## Ho2Si2O7 (P21/c), F on O's site
an ML model of the study of a defect (r2SCAN, against HSE06's band edges) results
remark: further charges may be stable
defect's formation energy in mid-gap, under the growth that favours it: 0.36 eV